Estimates for ideal, clean interfaces

| formula | method | remark | result |
|---|---|---|---|
| NbAs (001) on a Th3N4 (01-15) substrate | estimated r²SCAN+rVV10 | this method failed a lab check: work of separation | work of separation (WoS) 2.22 J/m^2 |
| I222 Ag2BaSnSe4(010) on P63mc CdSe(10-10) | estimated r²SCAN+rVV10 | - | work of separation (WoS) 0.43 J/m^2 |
| TiAl (101) on a TaN (10-10) [P-62m] substrate | estimated r²SCAN+rVV10 | - | work of separation (WoS) 4.04 J/m^2 |
| Fm-3m CaS(100) on R-3m NaLuS2(10-14) | estimated r²SCAN+rVV10 | - | work of separation (WoS) 1.22 J/m^2 |
| Nb2Se3 (10-1) on a B (11-20) substrate | estimated r²SCAN+rVV10 | this method failed a lab check: work of separation | work of separation (WoS) 1.63 J/m^2 |
| ThRh3 (100) on a CaCl2 (010) substrate | estimated r²SCAN+rVV10 | this method failed a lab check: work of separation | work of separation (WoS) 0.91 J/m^2 |
| TlInSe2 (100) on an InSe (0001) [P-6m2] substrate | estimated r²SCAN+rVV10 | - | work of separation (WoS) 0.21 J/m^2 |
| Fd-3m YNi2(111) on Fd-3m LuIr2(111) | estimated r²SCAN+rVV10 | - | work of separation (WoS) 5.19 J/m^2 |
| CuTe (001) on a Cu2GeTe3 (010) substrate | estimated r²SCAN+rVV10 | - | work of separation (WoS) 0.25 J/m^2 |
| YB4 (100) on a Ni2B (110) substrate | estimated r²SCAN+rVV10 | - | work of separation (WoS) 3.63 J/m^2 |
| Pm-3m ZrRh3(111) on C2/m NbTe2(20-1) | estimated r²SCAN+rVV10 | - | work of separation (WoS) 2.05 J/m^2 |
| ZrRh3 (110) on a CsO (011) substrate | estimated r²SCAN+rVV10 | this method failed a lab check: work of separation | work of separation (WoS) 0.62 J/m^2 |
| NdCd (111) on a Hf2Ge (112) substrate | estimated r²SCAN+rVV10 | - | work of separation (WoS) 2.93 J/m^2 |
| CuInTe2 (110) on a Bi2Te2Se (0001) substrate | estimated r²SCAN+rVV10 | - | work of separation (WoS) 0.18 J/m^2 |
| LaRh (010) on a Bi2O2Se (103) substrate | estimated r²SCAN+rVV10 | this method failed a lab check: work of separation | work of separation (WoS) 1.84 J/m^2 |
| film of Li (110) on ThO2 (111) | estimated r²SCAN+rVV10 | this method failed a lab check: a work of adhesion's change between two substrates | interfacial cleavage energy 0.74 J/m^2 |
| Pt3Ge2 (001) on a SrTiO3 (100) substrate | estimated r²SCAN+rVV10 | this method failed a lab check: work of separation | work of separation (WoS) 1.02 J/m^2 |
| Mo3Ge (100) on an AlGaN2 (010) [wurtzite (10-10)] substrate | estimated r²SCAN+rVV10 | this method failed a lab check: work of separation | work of separation (WoS) 2.76 J/m^2 |
| Pb (111) on a Ni2B (110) substrate | estimated r²SCAN+rVV10 | - | work of separation (WoS) 2.81 J/m^2 |
| Zr3Ge (100) on a FeP2 (101) substrate | estimated r²SCAN+rVV10 | this method failed a lab check: work of separation | work of separation (WoS) 4.25 J/m^2 |
| film of Pt3Sn (111) on LaOBr (001) | estimated r²SCAN+rVV10 | this method failed a lab check: a work of adhesion's change between two substrates | interfacial cleavage energy 0.43 J/m^2 |
| ThNi2 (0001) on a Nb (110) substrate | estimated r²SCAN+rVV10 | - | work of separation (WoS) 4.55 J/m^2 |
| film of CoAl (110) on Pt-terminated PtCoO2 (0001) | estimated r²SCAN+rVV10 | this method has passed no lab check, and failed one on pairs that react | interfacial cleavage energy 5.69 J/m^2 |
| I4/m Hf5Te4(110) on P-43m Cu3VS4(100) | estimated r²SCAN+rVV10 | this method failed a lab check: work of separation | work of separation (WoS) 1.09 J/m^2 |
| Zr2InN (10-10) on a NdCuS2 (001) substrate | estimated r²SCAN+rVV10 | this method failed a lab check: work of separation | work of separation (WoS) 1.24 J/m^2 |
| SrSn2As2 (0001) on a tetragonal HfO2 (001) substrate | estimated r²SCAN+rVV10 | this method failed a lab check: work of separation | work of separation (WoS) 0.41 J/m^2 |
| V3Sb (100) on a WP2 (010) substrate | estimated r²SCAN+rVV10 | - | work of separation (WoS) 3.17 J/m^2 |
| Ho (10-10) on a Zr2Se (100) substrate | estimated r²SCAN+rVV10 | - | work of separation (WoS) 2.16 J/m^2 |
| Fm-3m Pb(111) on Fm-3m Mg2Sn(110) | estimated r²SCAN+rVV10 | this method failed a lab check: work of separation | work of separation (WoS) 0.96 J/m^2 |
| CaBr2 (010) on a NaScO2 (10-14) substrate | estimated r²SCAN+rVV10 | - | work of separation (WoS) 0.4 J/m^2 |
| PdTe (10-10) on a K2SnCl6 (100) substrate | estimated r²SCAN+rVV10 | this method failed a lab check: work of separation | work of separation (WoS) 0.19 J/m^2 |
| CuAu (101) on a tetragonal YSi2 (001) substrate | estimated r²SCAN+rVV10 | - | work of separation (WoS) 2.4 J/m^2 |